This document contains no calculations or measurements, only machine-learned estimates of what each named method would give. Some random noise has been added.

With exchange and correlation described by ML-estimated DFT-r2SCAN, the dopant segregation energy for substitutional indium located at the Ge (110)/Nb3Ge (A15) boundary (remark: an idealized interface) is -1.1 eV.
For the segregation energy (best interface site versus semiconductor bulk, negative values favour pile-up) of one phosphorus atom in place of a host Si atom at an interface site in the Al0.9Mg0.1O1.45/SiGe (100) stack (remark: an idealized interface; a learned potential made the glass), ML-estimated DFT-r2SCAN yields -1.0 eV.
For magnesium on the Si sublattice at the Si (111) face beneath a layer of Au (remark: an idealized interface), the ML-estimated DFT-r2SCAN solute segregation energy (energy with the dopant at its preferred interface site less that with it in the semiconductor) is about -4.2 eV.
[ML-estimated DFT-r2SCAN] The best-site segregation energy for the Yb3Ge5/Si (111) interface with an interstitial tungsten atom (remark: an idealized interface) is -1.1 eV.
Based on ML-estimated DFT-r2SCAN, the segregation energy per atom (most stable interface position minus a position inside the semiconductor) for Au2Ga on Si (100) with tellurium substituting for Si at the interface (remark: an idealized interface) is estimated at -1.7 eV.
With ML-estimated DFT-r2SCAN, the solute segregation energy (energy with the dopant at its preferred interface site less that with it in the semiconductor) for one chlorine atom in an interstitial position at the interface of ErGa3 on Ge (100) (remark: an idealized interface) is -4.89 eV.
[ML-estimated DFT-r2SCAN] The bulk-to-interface segregation energy for an interface between Hf2La2O7 and Si (100) containing an extra nitrogen atom between lattice sites (remark: an idealized interface; a learned potential made the glass) is about -1.5 eV.
The predicted interface segregation energy (lowest-energy interface site minus semiconductor bulk site) for interstitial manganese placed at the Lu3Si5 (AlB2 type with ordered vacancies)-on-Ge (111) interface (remark: an idealized interface), using ML-estimated DFT-r2SCAN, is -2.6 eV.
With exchange and correlation described by ML-estimated DFT-r2SCAN, the dopant segregation energy for a single iron interstitial at the interface of ScSi on Si (111) (remark: an idealized interface) is -2.1 eV.
The ML-estimated DFT-r2SCAN prediction for the dopant segregation energy of the NiGe (MnP type)/Si (100) heterointerface hosting one gold atom in an interstitial position (remark: an idealized interface) is -2.2 eV.
The ML-estimated DFT-r2SCAN result for the dopant segregation energy (best interface site relative to the semiconductor interior, negative if the interface is preferred) of the Yb/Ge (110) heterointerface hosting bismuth on a host lattice site (remark: an idealized interface) is -2.4 eV.
Evaluating the segregation energy (dopant energy at the best interface site minus that inside the semiconductor) for interstitial oxygen at the plane of contact between Ga and Si (110) (remark: an idealized interface) with ML-estimated DFT-r2SCAN gives -0.4 eV.
With ML-estimated DFT-r2SCAN, the dopant segregation energy (best interface site relative to the semiconductor interior, negative if the interface is preferred) for substitutional phosphorus at the boundary between SiGe (100) and a film of TaC (remark: an idealized interface) is about -1.44 eV.
The entry for tin occupying one Si site at the buried interface of Pb (fcc)-covered Si (111) (remark: an idealized interface) records the ML-estimated DFT-r2SCAN segregation energy per dopant atom as about -0.2 eV.
Estimated solute segregation energy (energy with the dopant at its preferred interface site less that with it in the semiconductor) for interstitial copper at the interface of Ge (100) with an overlayer of TaCr2 (relaxed from COD 1527318) (remark: an idealized interface) (ML-estimated DFT-r2SCAN): -1.5 eV.
The ML-estimated DFT-r2SCAN prediction for the dopant segregation energy (positive if the dopant prefers the semiconductor interior to every interface site) of titanium at an interstitial site at the buried interface of V-covered Ge (100) (remark: an idealized interface) is -2.8 eV.
